Estimated by a model fitted to DFT

[ML-predicted r²SCAN+rVV10] Pt2Si(100) deposited on YMg(100): ideal work of separation = 3.78 J m⁻²
[ML-predicted r²SCAN+rVV10] KPrTe2(10-14) deposited on BeTe(110): ideal work of separation = 0.24 J m⁻²
[ML-predicted r²SCAN+rVV10] BaCu2O2(001) deposited on CrN(100): ideal work of separation = 1.44 J m⁻²
[ML-predicted r²SCAN+rVV10] ScAl3(111) deposited on Pt(100): ideal work of separation = 5.23 J m⁻²
[ML-predicted r²SCAN+rVV10] film of Li(110) on scheelite-type CaMoO4(001) (remark: this method failed a lab check: a work of adhesion's change between two substrates): ideal work of separation = 1.21 J m⁻²
[ML-predicted r²SCAN+rVV10] Nb3Sn(100) deposited on Nb2GaC(0001): ideal work of separation = 4.37 J m⁻²
[ML-predicted r²SCAN+rVV10] NbPd3(001) deposited on HoS(100): ideal work of separation = 2.86 J m⁻²
[ML-predicted r²SCAN+rVV10] Pm-3m YZn(110) on I4/mmm Pt2Si(101): ideal work of separation = 3.37 J m⁻²
[ML-predicted r²SCAN+rVV10] Ba4Sb2O(001) deposited on MgSe(100): ideal work of separation = 0.54 J m⁻²
[ML-predicted r²SCAN+rVV10] SeO2(100) deposited on CaSe(100): ideal work of separation = 0.43 J m⁻²
[ML-predicted r²SCAN+rVV10] P63/mmc Mo2GaC(0001) on P63/mmc Ti2AlN(0001): ideal work of separation = 6.38 J m⁻²
[ML-predicted r²SCAN+rVV10] P-31m Ta2N(11-2-1) on P4/mbm Hf3Si2(100): ideal work of separation = 3.53 J m⁻²
[ML-predicted r²SCAN+rVV10] Au(100) deposited on NbSi2(0001): ideal work of separation = 2.86 J m⁻²
[ML-predicted r²SCAN+rVV10] SnSe(100) (Pnma) deposited on Li2CeP2(0001): ideal work of separation = 0.44 J m⁻²
[ML-predicted r²SCAN+rVV10] Pbcn V2C(110) on Fm-3m ThGe(100): ideal work of separation = 3 J m⁻²
[ML-predicted r²SCAN+rVV10] Ni3Se2(10-11) deposited on Nb4N5(100): ideal work of separation = 1.51 J m⁻²
[ML-predicted r²SCAN+rVV10] film of Pd(001) on rock salt-type ZrC(001) (remark: this method has passed no lab check, and failed one on pairs that react): ideal work of separation = 3.25 J m⁻²
[ML-predicted r²SCAN+rVV10] film of CoAl(110) on orthorhombic perovskite-type LaGaO3(010) (remark: this method failed a lab check: a work of adhesion's change between two substrates): ideal work of separation = 2.34 J m⁻²
[ML-predicted r²SCAN+rVV10] YPt3(111) deposited on RhF3(0001) (remark: this method failed a lab check: work of separation): ideal work of separation = 3.64 J m⁻²
[ML-predicted r²SCAN+rVV10] BaPbO3(001) deposited on BaZrO3(110): ideal work of separation = 2.94 J m⁻²
[ML-predicted r²SCAN+rVV10] LaCd(100) deposited on RbHoS2(11-20) (remark: this method failed a lab check: work of separation): ideal work of separation = 1.23 J m⁻²
[ML-predicted r²SCAN+rVV10] LaPb3(100) deposited on TiW(110) [bcc (110)]: ideal work of separation = 2.36 J m⁻²
[ML-predicted r²SCAN+rVV10] Ir2P(111) deposited on Ti2O(01-11): ideal work of separation = 3.9 J m⁻²
[ML-predicted r²SCAN+rVV10] YZn(100) deposited on Ca3VN3(100) (remark: this method failed a lab check: work of separation): ideal work of separation = 1.41 J m⁻²